Machine-learning estimates, not calculations

| crystal | functional | remark | work of separation [J/m²] |
|---|---|---|---|
| Pt(111) [Fm3̄m] deposited on PrCuS₂(001) [P2₁/c] | surrogate r²SCAN+rVV10 | this method failed a lab check: work of separation | 2 |
| Zr(101̄1) [P6₃/mmc] deposited on ZrGe(110) [Pnma] | surrogate r²SCAN+rVV10 | - | 2.99 |
| K₃As(101̄0) [P6₃/mmc] deposited on ScAlN₂(100) [Pmc2₁] [wurtzite (11-20)] | surrogate r²SCAN+rVV10 | - | 0.78 |
| V₃Sb(110) [Pm3̄n] deposited on Cu₃TaTe₄(110) [P4̄3m] | surrogate r²SCAN+rVV10 | this method failed a lab check: work of separation | 2.79 |
| P213 CoSi(110) on P-4m2 CdZnTe2(001) [zincblende (100)] | surrogate r²SCAN+rVV10 | this method failed a lab check: work of separation | 0.72 |
| Ti₃O(101̄0) [P3̄1c] deposited on SrPd₅(112̄1) [P6/mmm] | surrogate r²SCAN+rVV10 | - | 3.85 |
| Pbam Y4C5(110) on I-42d CdSnP2(110) | surrogate r²SCAN+rVV10 | this method failed a lab check: work of separation | 1.66 |
| MgF₂(101) [P4₂/mnm] deposited on RuAl₂(001) [Fddd] | surrogate r²SCAN+rVV10 | - | 0.77 |
| Pt(001) on ZnTiO3(10−14) (ilmenite structure) | surrogate r²SCAN+rVV10 | this method failed a lab check: a work of adhesion's change between two substrates | 1.3 |
| Pm-3m Ti3AlC(100) on Fd-3m NdMg2(100) | surrogate r²SCAN+rVV10 | - | 2.42 |
| PtSi(101) [Pnma] deposited on Pt₂Si(100) [I4/mmm] | surrogate r²SCAN+rVV10 | - | 2.72 |
| FePt(001) [P4/mmm] deposited on RuS₂(100) [Pa3̄] | surrogate r²SCAN+rVV10 | this method failed a lab check: work of separation | 2.68 |
| P6/mmm TaB2(10-12) on P42/mnm MoO2(001) | surrogate r²SCAN+rVV10 | - | 2.8 |
| CdP₂(100) [Pna2₁] deposited on BeAl₂O₄(101) [Pnma] | surrogate r²SCAN+rVV10 | - | 1.05 |
| Cmcm Fe3Al2Si4(010) on F-43m GaAs(110) | surrogate r²SCAN+rVV10 | this method failed a lab check: work of separation | 1.86 |
| Re(0001) [P6₃/mmc] deposited on MnPt(001) [P4/mmm] | surrogate r²SCAN+rVV10 | - | 4.53 |